Approximate values from a learned model

* Rh(001) in contact with Ti$_{2}$N(110) (anti-rutile type): ML-r²SCAN+rVV10 (remark: this method failed a lab check) work of separation 4.88 J/m²
* glassy Zr$_{0.87}$Y$_{0.09}$Si$_{0.04}$O$_{1.12}$N$_{0.55}$: ML-r²SCAN with HSE06's shift (remark: a learned potential made the glass; this method failed a lab check) predicted Tauc gap 3.36 eV
* CuBa6CaLa6NiW6O36 (space group P1): ML-r²SCAN+U+rVV10 energy of formation -3.02 eV per atom
* P4/mmm MnGa(001) on 4H SiC(11-20): ML-r²SCAN+rVV10 with HSE06 band edges (remark: this method failed a lab check) electron barrier 1.65 eV